Estimates for ideal, clean interfaces

When a t-HfO₂ (100)/tetragonal AlGaAs₂ (100) [zincblende (110)] stack is calculated with ML-estimated r²SCAN+rVV10, the separation work is 1.4 J m⁻².
We ran ML-estimated r²SCAN+rVV10 on a pyrite-type PdAs₂ (111)/hexagonal MoP (0001) stack and found that its separation work is 4.2 J m⁻².
We ran ML-estimated r²SCAN+rVV10 on a Cr (110)/InTaO₄ (1̄11) stack (remark: this method failed a lab check: a work of adhesion's change between two substrates) and found that its ideal work of separation (W_sep) is 2.4 J m⁻².
When a hexagonal Mg (101̄0)/tetragonal Sn (101) stack is calculated with ML-estimated r²SCAN+rVV10, the separation work is 1.3 J m⁻².
When a CsCl-type TbMg (110)/tetragonal CaMoO₄ (001) stack is calculated with ML-estimated r²SCAN+rVV10 (remark: this method failed a lab check: work of separation), the separation work is 2 J m⁻².
We ran ML-estimated r²SCAN+rVV10 on Fm-3m Co2FeGa(111) on P-6m2 TaN(11-20) and found that its separation work is 4.7 J m⁻².
We ran ML-estimated r²SCAN+rVV10 on a β-Co (110)/columbite-type MgNb₂O₆ (010) stack (remark: this method failed a lab check: work of separation) and found that its separation work is 1.6 J m⁻².
When a cubic ScB₁₂ (110)/orthorhombic BaPd (010) stack is calculated with ML-estimated r²SCAN+rVV10, the separation work is 2.2 J m⁻².
We ran ML-estimated r²SCAN+rVV10 on Pm-3m NdCd(110) on Pnma NdRhO3(100) (remark: this method failed a lab check: work of separation) and found that its separation work is 3.8 J m⁻².
We ran ML-estimated r²SCAN+rVV10 on a cubic BeSe (100)/orthorhombic Na₃AgO₂ (001) stack and found that its separation work is 1.4 J m⁻².
When a hexagonal LaGa₂ (101̄1)/cubic Co₂MnSi (111) stack is calculated with ML-estimated r²SCAN+rVV10, the separation work is 3.2 J m⁻².
We ran ML-estimated r²SCAN+rVV10 on a tetragonal CoSn₂ (101)/cubic LuMg (110) stack and found that its separation work is 2.3 J m⁻².
When a Mg (0001)/Si-ended Mo₃Si (110) stack is calculated with ML-estimated r²SCAN+rVV10 (remark: this method has passed no lab check, and failed one on pairs that react), the ideal work of separation (W_sep) is 2 J m⁻².
We ran ML-estimated r²SCAN+rVV10 on a tetragonal VNi₃ (001)/cubic MgPd (100) stack and found that its separation work is 3.8 J m⁻².
We ran ML-estimated r²SCAN+rVV10 on a C11b TaNi₂ (110)/orthorhombic ZrGe₂ (010) stack and found that its separation work is 3.7 J m⁻².
When a hexagonal LaCu₂ (101̄1)/orthorhombic Cu₃Ge (001) stack is calculated with ML-estimated r²SCAN+rVV10, the separation work is 2.5 J m⁻².
We ran ML-estimated r²SCAN+rVV10 on a cubic TiRu (100)/rhombohedral ZrCl₂ (0001) stack (remark: this method failed a lab check: work of separation) and found that its separation work is 0.7 J m⁻².
When Pm-3m FeNi3(100) on I-42m Cu2CdSnS4(001) is calculated with ML-estimated r²SCAN+rVV10 (remark: this method failed a lab check: work of separation), the separation work is 2.7 J m⁻².
We ran ML-estimated r²SCAN+rVV10 on a CaF2-type NiSi₂ (110)/hexagonal La (0001) stack and found that its separation work is 2.8 J m⁻².
We ran ML-estimated r²SCAN+rVV10 on Fm-3m Ag(111) on I4/mcm Mo5Ge3(110) and found that its separation work is 2.5 J m⁻².
When a tetragonal NbAs (103)/face-centered cubic Au (100) stack is calculated with ML-estimated r²SCAN+rVV10, the separation work is 2 J m⁻².
When a tetragonal CuAu (101)/cubic LaS (100) stack is calculated with ML-estimated r²SCAN+rVV10, the separation work is 1.9 J m⁻².
When I4/mcm Nb5Ge3(110) on I41/amd Sn(110) is calculated with ML-estimated r²SCAN+rVV10, the separation work is 2.6 J m⁻².
We ran ML-estimated r²SCAN+rVV10 on a hexagonal NbSi₂ (0001)/cubic InAs (111)A stack (remark: this method failed a lab check: work of separation) and found that its separation work is 1.7 J m⁻².